Output of a DFT surrogate for possibly hypothetical materials (not calculations):

a-Al15.6Li14.7Si13O56.7
functional: ML-r2SCAN with HSE06's shift
remark: a learned potential made the glass; this method failed a lab check
estimated Tauc gap: 6.15 eV

amorphous B42Hf35Zn23 oxide
functional: ML-r2SCAN with HSE06's shift
remark: a learned potential made the glass; this method failed a lab check
estimated Tauc gap: 5.56 eV

a-Lu22Ta12.9O65.2
functional: ML-r2SCAN with HSE06's shift
remark: a learned potential made the glass; this method failed a lab check
estimated Tauc gap: 5.00 eV

amorphous Sb72P8Te12S8
functional: ML-r2SCAN with HSE06's shift
remark: a learned potential made the glass; this method failed a lab check
estimated Tauc gap: 0.27 eV

amorphous Hf54Si46 oxynitride with 43% N
functional: ML-r2SCAN with HSE06's shift
remark: a learned potential made the glass; this method failed a lab check
estimated Tauc gap: 3.90 eV

a-B–Sn–Si–O–N (32.8 at.% B, 6.7 at.% Sn, 4.9 at.% Si, 22.3 at.% O and 33.4 at.% N)
functional: ML-r2SCAN with HSE06's shift
remark: a learned potential made the glass; this method failed a lab check
estimated Tauc gap: 3.79 eV

a-AsS (atomic ratio As:S = 28:72)
functional: ML-r2SCAN with HSE06's shift
remark: a learned potential made the glass; this method failed a lab check
estimated Tauc gap: 2.20 eV

a-Pb15.4Ge11.2Ti7.7Hf4.2O61.5
functional: ML-r2SCAN with HSE06's shift
remark: a learned potential made the glass; this method failed a lab check
estimated Tauc gap: 3.81 eV

a-P–Si–La–O–N (25 at.% P, 4.8 at.% Si, 2.2 at.% La, 53 at.% O and 15 at.% N)
functional: ML-r2SCAN with HSE06's shift
remark: a learned potential made the glass; this method failed a lab check
estimated Tauc gap: 5.83 eV

amorphous Si34Sr25Ta23Zr18 oxide
functional: ML-r2SCAN with HSE06's shift
remark: a learned potential made the glass; this method failed a lab check
estimated Tauc gap: 5.29 eV

amorphous Zr52Mg41Ti7 oxide
functional: ML-r2SCAN with HSE06's shift
remark: a learned potential made the glass; this method failed a lab check
estimated Tauc gap: 4.71 eV

a-NbSiSbSe (atomic ratio Nb:Si:Sb:Se = 49:15:9:27)
functional: ML-r2SCAN with HSE06's shift
remark: a learned potential made the glass; this method failed a lab check
estimated Tauc gap: 2.24 eV

a-GeSbSeS (atomic ratio Ge:Sb:Se:S = 12:40:28:20)
functional: ML-r2SCAN with HSE06's shift
remark: a learned potential made the glass; this method failed a lab check
estimated Tauc gap: 0.88 eV

a-Zr22.2P9.5O68.3
functional: ML-r2SCAN with HSE06's shift
remark: a learned potential made the glass; this method failed a lab check
estimated Tauc gap: 5.34 eV

a-Zr17.3La14.8Nb3.2O64.7
functional: ML-r2SCAN with HSE06's shift
remark: a learned potential made the glass; this method failed a lab check
estimated Tauc gap: 4.80 eV

a-Hf–Al–Si–O–N (13.7 at.% Hf, 12.2 at.% Al, 10.1 at.% Si, 60.1 at.% O and 3.8 at.% N)
functional: ML-r2SCAN with HSE06's shift
remark: a learned potential made the glass; this method failed a lab check
estimated Tauc gap: 5.26 eV

a-InTe (atomic ratio In:Te = 11:89)
functional: ML-r2SCAN with HSE06's shift
remark: a learned potential made the glass; this method failed a lab check
estimated Tauc gap: 0.57 eV

amorphous Bi53Mg47 oxide
functional: ML-r2SCAN with HSE06's shift
remark: a learned potential made the glass; this method failed a lab check
estimated Tauc gap: 3.22 eV

amorphous Ga21Si14Se65
functional: ML-r2SCAN with HSE06's shift
remark: a learned potential made the glass; this method failed a lab check
estimated Tauc gap: 1.97 eV

a-Ti22.1Si6.8Pb6.8O64.4
functional: ML-r2SCAN with HSE06's shift
remark: a learned potential made the glass; this method failed a lab check
estimated Tauc gap: 3.91 eV

a-Zr14.3W12.5Si2.3O70.8
functional: ML-r2SCAN with HSE06's shift
remark: a learned potential made the glass; this method failed a lab check
estimated Tauc gap: 4.26 eV

a-GeSeS (atomic ratio Ge:Se:S = 13:54:33)
functional: ML-r2SCAN with HSE06's shift
remark: a learned potential made the glass; this method failed a lab check
estimated Tauc gap: 1.85 eV

a-Zr17.1Hf11.4Ba7.1O64.3
functional: ML-r2SCAN with HSE06's shift
remark: a learned potential made the glass; this method failed a lab check
estimated Tauc gap: 5.30 eV

a-Ti24.4La5.8Ge4.1O65.7
functional: ML-r2SCAN with HSE06's shift
remark: a learned potential made the glass; this method failed a lab check
estimated Tauc gap: 4.20 eV